Estimated by a model fitted to DFT

formula & symmetry & system & theory & remark & result \\
\hline
quartz-type GeO2 & - & complex of an aluminum atom occupying a germanium site and substitutional lutetium on the germanium sublattice & ML-predicted HSE06 & shallow levels aren't counted & transition level above valence band (-1/-2) 3.17 eV \\
wurtzite GaN & P63mc & interstitial Ga next to interstitial Ga & ML-predicted HSE06 & shallow levels aren't counted & +1/0 charge-state transition energy above the VBM 2.83 eV \\
bixbyite In2O3 & Ia-3 & nearest-neighbour configuration of Al at a site normally held by In and Re at a site normally held by In & estimated HSE06 & shallow levels aren't counted & +2/+1 thermodynamic level (from VBM) 2.32 eV \\
beta-Si3N4 & - & N vacancy next to a Si vacancy & estimated HSE06 & shallow levels aren't counted & +1/0 thermodynamic level (from VBM) 0.93 eV \\
2H-AlN & - & Ca on Al's site next to Te on N's site & ML-estimated HSE06 & shallow levels aren't counted & +2/+1 level relative to the VBM 1.19 eV \\
bixbyite Y2O3 & - & Sn_Y substitutional defect in the first coordination shell of In substituting for Y & ML-HSE06 & shallow levels aren't counted & ε(-1/-2) referenced to the valence band edge 5.3 eV \\
monoclinic ZrO2 & - & Be on Zr's site next to Cl on O's site & ML-HSE06 & shallow levels aren't counted & transition level for +1/-1 relative to the VBM 1.32 eV \\
orthorhombic Si2N2O & - & nearest-neighbour configuration of Ta on the Si sublattice and Al at a site normally held by Si & ML-predicted HSE06 & shallow levels aren't counted & transition level above valence band (+1/0) 0.25 eV \\
α-quartz SiO2 & - & Al at a site normally held by Si in the first coordination shell of substitutional Li on the Si site & ML-predicted HSE06 & shallow levels aren't counted & transition level for +1/0 relative to the VBM 1.24 eV \\
monoclinic HfO₂ & P2₁/c, monoclinic & vanadium interstitial defect next to a Cu interstitial defect & ML-estimated HSE06 hybrid DFT & shallow levels aren't counted & charge-state transition level (2+/1+) referenced to the VBM 3.76 eV \\
α-Al2O3 & - & arsenic substituting for oxygen paired with a manganese atom at an interstitial site & surrogate HSE06 & shallow levels aren't counted & +1/0 level, VBM-referenced 4.18 eV \\
ceria (CeO2) & - & P on the Ce sublattice in the first coordination shell of the Ca-on-Ce substitution & estimated HSE06 & shallow levels aren't counted & +2/+1 charge-state transition energy above the VBM 0.66 eV \\
bulk 2H-MoS2 & - & B replacing a Mo atom paired with Hf replacing a Mo atom & ML-HSE06 & shallow levels aren't counted & energy of the -1/-2 transition above the valence band top 0.59 eV \\
cubic BN & - & Na at an interstitial site and an empty N lattice site on neighbouring sites & ML-estimated HSE06 & shallow levels aren't counted & thermodynamic +1/0 level above the valence band 3.21 eV \\
Hf0.5Zr0.5O2 in hafnia's polar orthorhombic form, with Hf and Zr in alternate (001) planes & - & Ag_Hf-Ge_Zr pair & surrogate HSE06 & shallow levels aren't counted & ε(-2/-3) − E_V 1.81 eV \\
wurtzite BeO & - & single In atom replacing Be adjacent to the B_Be substitutional defect & ML-predicted HSE06 & shallow levels aren't counted & transition level for -3/-4 relative to the VBM 8.92 eV \\
zinc-blende SiGe & F-43m & first-neighbour pair formed by Pt on the Ge sublattice and the Cu_i defect, an ordered alloy & ML-predicted HSE06 & shallow levels aren't counted & +1/0 level relative to the VBM 0.35 eV \\
zinc-blende GaAs & - & first-neighbour pair formed by the Fe-on-Ga substitution and a single Na atom replacing Ga & ML-estimated HSE06 & shallow levels aren't counted & -2/-3 level relative to the VBM 1.13 eV \\
CuAu-I ordered InGaAs2 & P-4m2 & vacant gallium site beside a Re_Ga substitution, an ordered alloy & estimated HSE06 & shallow levels aren't counted & location of ε(0/-1) above the valence band edge 0.11 eV \\
diamond cubic Si & - & nearest-neighbor pair of sulfur in place of one silicon atom and cobalt in place of one silicon atom & ML-HSE06 & shallow levels aren't counted & energy of the +1/0 transition above the valence band top 0.91 eV \\
zinc-blende GaSb & F-43m & Zr at a site normally held by Ga in the first coordination shell of Br on the Sb sublattice & ML-HSE06 & shallow levels aren't counted & position of the +2/+1 level above the VBM 0.1 eV \\
wurtzite ZnO & P63mc & complex of the Ag_Zn substitutional defect and the Cu_Zn substitutional defect at nearest-neighbour separation & ML-estimated HSE06 & shallow levels aren't counted & location of ε(0/-1) above the valence band edge 1.21 eV \\
anatase TiO2 & I41/amd & single Al atom replacing Ti as a nearest neighbour of one Fe atom in an interstitial position & estimated HSE06 & shallow levels aren't counted & +3/+2 level, VBM-referenced 0.64 eV \\
bixbyite Sc2O3 & - & Cu_i interstitial beside iron at a scandium site & ML-HSE06 & shallow levels aren't counted & thermodynamic +1/0 level above the valence band 2.87 eV \\
4H-SiC & - & Ge substituting for Si beside Fe at a Si site & estimated HSE06 & shallow levels aren't counted & 0/-1 level relative to the VBM 1.26 eV \\
hafnon, HfSiO4 & - & Zr occupying one Hf site with W on the Si sublattice as its nearest neighbour & estimated HSE06 & shallow levels aren't counted & ε(+2/+1) referenced to the valence band edge 3.43 eV \\
hexagonal La2O3 & - & nearest-neighbor pair of a V_O vacancy and Re in place of one La atom & ML-predicted HSE06 & shallow levels aren't counted & ε(-1/-2) above the valence band maximum 4.5 eV \\
cassiterite (tin dioxide) & - & defect pair of an oxygen monovacancy and a vanadium interstitial & surrogate DFT-HSE06 & shallow levels aren't counted & donor level (+/0) above E$_v$ 2.75 eV \\
β-Ga2O3 & - & one Ag atom in place of a host Ga atom as a nearest neighbour of Hf at a site normally held by Ga & ML-estimated HSE06 & shallow levels aren't counted & (+1/0) level measured from the valence band maximum 1.11 eV \\
zinc-blende ZnS & F-43m & N on S's site next to a vacancy of Zn & ML-estimated HSE06 & shallow levels aren't counted & +1/0 level, VBM-referenced 0.56 eV \\
germanium & - & complex of the Se-on-Ge substitution and one Bi atom in place of a host Ge atom at nearest-neighbour separation & ML-HSE06 & shallow levels aren't counted & transition level for +3/+2 relative to the VBM 0.11 eV \\
tungstenite (WS2) & P63/mmc & Be_W-Mo_W complex & ML-HSE06 & shallow levels aren't counted & energy of the -1/-2 transition above the valence band top 0.66 eV \\